Rough figures, taken from calculations and perturbed at random

Calculations on a vacancy left by a missing Ga atom next to one F atom in place of a host O atom in monoclinic Ga2O3 with approximate HSE06 (remark: v_Ga can rearrange into a lower defect) yield a complex binding energy, F_O(+1) + v_Ga(-3) → F_O–v_Ga(-2) of 1.9 eV.
Calculations on a Hf_Si substitution next to Hf substituting for Si in β-Si3N4 with approximate HSE06 yield a binding energy (attraction positive) for Hf_Si(-1) + Hf_Si(0) → Hf_Si–Hf_Si(-1) of 0.46 eV.
Calculations on Ca on the Ga sublattice with Zn substituting for Ga as its nearest neighbour in wurtzite GaN in P63mc with approximate HSE06 yield a binding energy (attraction positive) for Ca_Ga(0) + Zn_Ga(-1) → Ca_Ga–Zn_Ga(-1) of 0.32 eV.